Estimates for ideal, clean interfaces

surrogate r2SCAN+rVV10 run on Pd₁₃Te₃ (100)/TiTc (100) junction finished: work of separation W_sep = 4.88 J/m^2
surrogate r2SCAN+rVV10 run on Pt₂Ge (101̄0)/Ta₅Si₃ (110) junction finished: work of separation W_sep = 4.99 J/m^2
surrogate r2SCAN+rVV10 run on TbMg (111)/Hf₂N₂S (0001) junction (remark: this method failed a lab check: work of separation) finished: work of separation W_sep = 1.92 J/m^2
surrogate r2SCAN+rVV10 run on NiSb (0001)/GaP (111)B junction (remark: this method failed a lab check: work of separation) finished: work of separation W_sep = 3.11 J/m^2
surrogate r2SCAN+rVV10 run on CuAu (110)/CuInSe₂ (110) junction (remark: this method failed a lab check: work of separation) finished: work of separation W_sep = 1.23 J/m^2
surrogate r2SCAN+rVV10 run on PdAs₂ (100)/PtGe₂ (010) junction finished: work of separation W_sep = 1.89 J/m^2
surrogate r2SCAN+rVV10 run on ScAlN₂ (010) [wurtzite (10-10)]/monoclinic HfZrO₄ (001) [ferroelectric hafnia (100)] junction finished: work of separation W_sep = 2.13 J/m^2
surrogate r2SCAN+rVV10 run on Gd₂BiO₂ (001)/Cu (111) junction finished: work of separation W_sep = 2.43 J/m^2
surrogate r2SCAN+rVV10 run on PdTe₂ (0001)/InBi (102) junction finished: work of separation W_sep = 0.54 J/m^2
surrogate r2SCAN+rVV10 run on Mg (0001)/La₂O₂Te (103) junction (remark: this method failed a lab check: work of separation) finished: work of separation W_sep = 0.73 J/m^2
surrogate r2SCAN+rVV10 run on InGaP₂ (112) [zincblende (110)]/Cu₂SnS₃ (010) junction finished: work of separation W_sep = 1.63 J/m^2
surrogate r2SCAN+rVV10 run on RbTmS₂ (0001)/Sr₄P₂O (110) junction finished: work of separation W_sep = 0.76 J/m^2
surrogate r2SCAN+rVV10 run on LaRh₂ (100)/NaCl (100) junction (remark: this method failed a lab check: work of separation) finished: work of separation W_sep = 0.61 J/m^2
surrogate r2SCAN+rVV10 run on Sc₅Ge₃ (0001)/hexagonal CdS (0001)A junction (remark: this method failed a lab check: work of separation) finished: work of separation W_sep = 2.19 J/m^2
surrogate r2SCAN+rVV10 run on Li₃N (101̄0)/cubic PbTiO₃ (110) junction finished: work of separation W_sep = 1.76 J/m^2
surrogate r2SCAN+rVV10 run on ZrB₂ (101̄1)/BaSrTi₂O₆ (100) [perovskite (110)] junction (remark: this method failed a lab check: work of separation) finished: work of separation W_sep = 1.83 J/m^2
surrogate r2SCAN+rVV10 run on ThRh₃ (100)/ZnAl₂O₄ (100) junction (remark: this method failed a lab check: work of separation) finished: work of separation W_sep = 2.55 J/m^2
surrogate r2SCAN+rVV10 run on Ti (0001)/CuInTe₂ (110) junction (remark: this method failed a lab check: work of separation) finished: work of separation W_sep = 2.3 J/m^2
surrogate r2SCAN+rVV10 run on CaZnF₄ (001)/ZnGeN₂ (010) junction finished: work of separation W_sep = 1.97 J/m^2
surrogate r2SCAN+rVV10 run on Pm-3m TmIn3(100) on P63/mmc Zr(0001) finished: work of separation W_sep = 2.97 J/m^2
surrogate r2SCAN+rVV10 run on monoclinic tungsten trioxide-structured WO₃ (001)–Al₃Sc (111) interface (remark: this method failed a lab check: a work of adhesion's change between two substrates) finished: work of separation W_sep = 2.09 J/m^2
surrogate r2SCAN+rVV10 run on Co₂AlSi₂ (112̄0)/Sn (110) junction finished: work of separation W_sep = 1.84 J/m^2
surrogate r2SCAN+rVV10 run on Pm-3m Ni3Si(110) on P-31m Ta2N(10-10) finished: work of separation W_sep = 4.31 J/m^2
surrogate r2SCAN+rVV10 run on Nb (100)/MgGeN₂ (100) junction (remark: this method failed a lab check: work of separation) finished: work of separation W_sep = 2.9 J/m^2